Scandium diffusion via vacancies in trigonal CrO<sub>6</sub>ScTe (P-31c) (ion charge: 3, path: the easiest) was studied in ML-HSE06 on a learned potential's paths, where its migration energy equals 3.30 eV.
Within ML-r²SCAN on a learned potential's paths, thulium diffusion via vacancies in hexagonal Ga<sub>5</sub>In<sub>2</sub>Ni<sub>3</sub>Tm<sub>5</sub> (P-62m) (path: the easiest) is found to have a migration energy of 2.06 eV.
Within ML-r²SCAN on a learned potential's paths, copper diffusing interstitially in tetragonal Cu<sub>2</sub>InS<sub>4</sub>Sb (I-4) (ion charge: 1, path: the easiest) is found to have a migration energy of 0.23 eV.
Within ML-r²SCAN on a learned potential's paths, Na migration by the vacancy mechanism in Na4CoAuO5 (Cmcm) (charge: 3, path: the easiest) is found to have a migration energy of 0.51 eV.
Oxygen diffusion via vacancies in monoclinic As<sub>2</sub>O<sub>5</sub> (C2/c) (ion charge: -2, path: the easiest) was studied in ML-HSE06 on a learned potential's paths, where its migration energy equals 1.25 eV.
Within ML-r²SCAN on a learned potential's paths, Sr migration by the vacancy mechanism in SrMg2O3 (C2/m) (charge: 2, path: the easiest) is found to have a migration energy of 1.16 eV.
Magnesium diffusing interstitially in cubic ordered Mg<sub>0.125</sub>Zn<sub>0.875</sub>S (F-43m) (ion charge: 2, path: the easiest) was studied in ML-r²SCAN on a learned potential's paths, where its migration energy equals 0.96 eV.
Within ML-r²SCAN+rVV10 on a learned potential's paths, zinc diffusing interstitially in cubic ordered ZnTe<sub>0.25</sub>S<sub>0.75</sub> (P-43m) (ion charge: 2, path: the easiest) is found to have a migration energy of 0.45 eV.